# Learned estimates of DFT results for real and hypothetical materials

junction between InAs and In0.8125Al0.125Ga0.0625As, coherently strained to (110)-oriented GaAs; ML-HSE06+SOC (remark: this method failed a lab check); VBO (InAs relative to In0.8125Al0.125Ga0.0625As) 0.14 eV
Rb3(SO3)F (P-1); ML-r²SCAN; low-frequency dielectric constant 6.41
ordered Ga0.2Al0.8P (Imm2), Mg atom occupying an Al lattice site, growth conditions most conducive to defect formation; ML-r2SCAN with HSE06 band edges (remark: further charges may be stable); ΔHf (EF = E_VBM + Eg/2) 0.67 eV
monolayer SnS on VN(100); ML-r2SCAN+rVV10 with HSE06 band edges (remark: this method failed a lab check); electron injection barrier 0.60 eV
Re4OsC (P2/c), (Re_C + C_Re) defect complex, charge: 0; ML-r²SCAN; defect formation energy E_form of a closely spaced antisite pair 4.03 eV
ScZn12 contact on H-terminated diamond (111); ML-r²SCAN; interfacial energy σ 0.00 J/m²
melt-quenched amorphous N62Ba29Co9 (ρ = 3.114 g/cm³); ML-r²SCAN (remark: a learned potential made the glass); static dielectric constant 15.0
Ag(001) on Sc2O3(110) (bixbyite structure); ML-r2SCAN+rVV10 with HSE06 band edges; electron injection barrier 2.45 eV
PdPtZn3Sn2(10-11) (P63/mmc); ML-r²SCAN; electron work function 4.40 eV
Ag (100)/single-layer Sb2Te3 junction; ML-r2SCAN+rVV10 with HSE06 band edges (remark: this method failed a lab check); electron injection barrier -0.30 eV
Zn2N2O7–GaN interface; ML-r2SCAN with hybrid band edges (remark: a learned potential made the glass; this method failed a lab check); conduction band offset (CBO, Zn2N2O7 relative to GaN) 2.07 eV
SrNdZnIn (P3c1); ML-r²SCAN; modulus of rigidity 24.1 GPa
rhombohedral Sb2Te3 (0001) on hexagonal InN (10-10); ML-r2SCAN+rVV10 with HSE06 band edges; VBO (Sb2Te3 relative to InN) 1.08 eV
PaAs2B3O12 (C2/c); ML-r²SCAN; modulus of rigidity 63 GPa
SrVOSe2 (C2/m), (20-1) surface; ML-r²SCAN; surface energy 0.37 J/m²
Li4W5O17 (P-1); ML-r²SCAN; mean κ_lat at 300 K with no phonon–isotope scattering (r2SCAN phonon BTE) 2.44 W/mK
PbCl2-type CaF2, Sc in an interstitial position; an ML model of the study of a defect (r2SCAN, against HSE06's band edges) (remark: further charges may be stable); energy of formation of the defect with the Fermi energy at the gap centre, in the growth limit that favours it 0.02 eV
AuC12F23 (P1); ML-r²SCAN; formation energy -1.26 eV per atom
melt-quenched amorphous Te56Se32Ga12; ML-r2SCAN+rVV10 (remark: a learned potential made the glass); formation energy E_f -0.08 eV per atom
Sr5PdAu2 (P-1); ML-r²SCAN; bulk modulus B 26.6 GPa
junction between AlSb and AlxGa1−xSb (x = 0.3125), coherently strained to (110)-oriented InAs; ML-HSE06+SOC (remark: this method failed a lab check); CBO (Al0.3125Ga0.6875Sb relative to AlSb) -0.12 eV
MoFeAs2(410) (Pmc21); ML-r2SCAN+rVV10; electron work function 4.75 eV
melt-quenched amorphous As51Ga31S10Ge8; ML-r2SCAN+D3 (remark: a learned potential made the glass); energy of formation -0.31 eV per atom
Ba2Ta2O7 (010) (Cmcm) on tetragonal SnO (001); ML-r2SCAN+rVV10 with HSE06 band edges; VBO (Ba2Ta2O7 relative to SnO) -3.26 eV